Surrogate-model predictions

| Crystal | Symmetry | System | Method | Remark | Result |
|---|---|---|---|---|---|
| Ga2O3 | C2/m | interstitially diffusing Ni, q = +3, β-phase | ML-predicted r2SCAN | - | diffusion barrier 0.53 eV |
| rhombohedral LaAlO3 | - | antimony substituting for aluminum next to a vacant aluminum site | ML-estimated HSE06 | - | binding energy (positive if they attract) (Sb_Al(+2) + v_Al(0) → Sb_Al–v_Al(+2)) 0.43 eV |
| hafnon (HfSiO4) | - | nearest-neighbor pair of zinc at a silicon site and a Zn_Hf substitution | surrogate HSE06 | shallow levels aren't counted | transition level above valence band (-2/-3) 2.21 eV |
| sapphire (Al2O3) | - | first-neighbour pair formed by Ca occupying one Al site and the Cd-on-Al substitution | surrogate HSE06 | - | binding energy for E_F pinned at the valence band's top 0.09 eV |
| diamond cubic Si | - | nearest-neighbour configuration of interstitial Be and a single Ni interstitial | ML-predicted HSE06 | - | E_B (neutral) 0.41 eV |
| diamond-cubic Ge | Fd-3m | complex of Pt replacing a Ge atom and substitutional Sb on the Ge sublattice | estimated HSE06 | shallow levels aren't counted | ε(+1/0) referenced to the valence band edge 0.22 eV |
| 2H-WS2 | P63/mmc | Zn_W-Na_i pair | estimated HSE06 | - | complex binding energy for total charge -2 1.51 eV |
| h-BN | P63/mmc | P_B-P_B complex | surrogate HSE06 | shallow levels aren't counted | transition level below conduction band (+4/+2) 4.57 eV |
| zinc-blende ZnS | - | Ba on Zn's site next to a vacancy of Zn | ML-predicted HSE06 | - | charge-conserving binding energy for Ba_Zn(0) + v_Zn(0) → Ba_Zn–v_Zn(0) 1.09 eV |
| B4 ZnO | - | complex of Na at a Zn site and Na at a Zn site | ML-HSE06 | - | binding energy (positive if they attract) (Fermi level at the valence band's top) -0.07 eV |
| ZrO2 | P21/c | Cd migration by the vacancy mechanism, monoclinic, on Zr's site, paired with a vacancy of Zr, charge -6 | ML-estimated HSE06 | - | migration enthalpy 2.34 eV |
| ZnTe | - | interstitial La atom in the +3 charge state, zinc-blende | ML-r2SCAN | - | hopping barrier for long-range diffusion 1.25 eV |